1. 1L-Sb2Te3/titanium carbide (100) interface: ML-r2SCAN+rVV10 unrelaxed work of separation 0.48 J/m²